According to ML-r2SCAN meta-GGA, Ba2Zn4Mg3Sn (space group P-4m2) has a predicted electronic band gap E_g with SOC included of 0.00 eV.